ML estimates for materials that may not exist:

When F substituting for O in trigonal Al2MoO6 (aluminum molybdenum oxide) (P-31m) (defect formation energy minimized over growth conditions) is calculated with ML-r2SCAN with HSE06 band edges (remark: further charges may be stable), the formation energy with Fermi level in mid gap is -0.8 eV.